Estimated by a model fitted to DFT

Crystal  Method  Remark  Result
Al(111) on SiO2(001) (α-cristobalite structure)  ML-estimated r2SCAN+rVV10  this method failed a lab check: a work of adhesion's change between two substrates  ideal work of separation (W_sep) 1.75 J/m^2
CuSe2(010) (Pnnm)/Ba3SiO5(112) (I4/mcm) interface  ML-estimated r2SCAN+rVV10  this method failed a lab check: work of separation  separation work 0.51 J/m^2
TaN(10-11) (P-62m)/HfB12(100) (Fm-3m) interface  ML-estimated r2SCAN+rVV10  -  separation work 3.55 J/m^2
Rh2P(100) (Fm-3m)/NiGe(011) (Pnma) interface  ML-estimated r2SCAN+rVV10  -  separation work 3.98 J/m^2